Machine-learning estimates, not calculations

[surrogate HSE] β-Ga2O3, yttrium atom occupying a gallium lattice site next to a phosphorus atom occupying a gallium lattice site (YGa–PGa) (remark: shallow levels aren't counted): transition level ε(+2/0) measured from the VBM = 3.63 eV
[ML-predicted HSE] cubic MgO in Fm-3m, #225, iron atom occupying a magnesium lattice site next to a fluorine atom occupying an oxygen lattice site (FeMg–FO) (remark: shallow levels aren't counted): transition level ε(+1/0) measured from the VBM = 5.31 eV
[estimated HSE] 4H-SiC, silicon vacancy next to a potassium atom occupying a silicon lattice site (VSi–KSi): association energy ((K_Si–V_Si)′′′′ from K_Si′′′ + V_Si′, > 0 is attractive) = 0.25 eV
[ML-HSE] baddeleyite-type HfO2, phosphorus atom occupying a hafnium lattice site next to a carbon atom occupying an oxygen lattice site (PHf–CO): association energy ((C_O–P_Hf)′ from C_O′′ + P_Hf^•, > 0 is attractive) = 2.57 eV
[ML-predicted HSE] zinc-blende GaAs in F-43m, Se on As's site next to Si on As's site: association energy (E_F at the CBM, > 0 is attractive) = 0.28 eV
[estimated HSE] ZnO in P63mc, As migration by the interstitial mechanism, wurtzite, charge +1: migration barrier = 0.92 eV
[ML-HSE] h-BN in P63/mmc, Be on B's site next to P on N's site (remark: shallow levels aren't counted): transition level ε(+2/+1) measured from the VBM = 0.55 eV
[ML-estimated HSE] monoclinic InGaZnO4 in P2/m, #10, strontium atom occupying an indium lattice site next to a phosphorus atom occupying an indium lattice site (SrIn–PIn), chemically ordered alloy: association energy ((P_In–Sr_In)^•• from P_In^•• + Sr_In^×, > 0 is attractive) = 0.72 eV
[surrogate r²SCAN] corundum Al2O3, migration of the As_O–V_O pair, 1+ charge state: migration barrier = 2.93 eV
[estimated HSE] 2H-MoS2 in P63/mmc, #194, interstitial vanadium atom next to a rhenium atom occupying a molybdenum lattice site (remark: shallow levels aren't counted): transition level ε(+1/0) measured down from the CBM = 0.47 eV
[estimated HSE] tetragonal rutile SnO2, zinc atom occupying a tin lattice site next to a sulfur atom occupying an oxygen lattice site (ZnSn–SO) (remark: shallow levels aren't counted): transition level ε(+5/+4) measured from the VBM = 0.51 eV
[ML-estimated HSE] rhombohedral LiTaO3, interstitial ruthenium diffusion, 2+ charge state: migration barrier = 2.47 eV
[surrogate HSE] wurtzite GaN, tin atom occupying a gallium lattice site next to a fluorine atom occupying a nitrogen lattice site (SnGa–FN) (remark: shallow levels aren't counted): transition level ε(+3/+1) measured from the VBM = 1.44 eV
[ML-predicted HSE] rhombohedral perovskite LaAlO3, interstitial chlorine atom next to a lithium atom occupying an aluminum lattice site (Cl_i–Li_Al) (remark: shallow levels aren't counted): transition level ε(0/-1) measured from the VBM = 1.21 eV
[surrogate HSE] low quartz (SiO2), strontium atom occupying a silicon lattice site next to a fluorine atom occupying an oxygen lattice site (SrSi–FO) (remark: shallow levels aren't counted): transition level ε(+1/0) measured from the VBM = 1.46 eV
[estimated HSE] hafnon (HfSiO4), phosphorus atom occupying an oxygen lattice site next to a fluorine atom occupying an oxygen lattice site (PO–FO): association energy (neutral pair from neutral constituents, > 0 is attractive) = 4.12 eV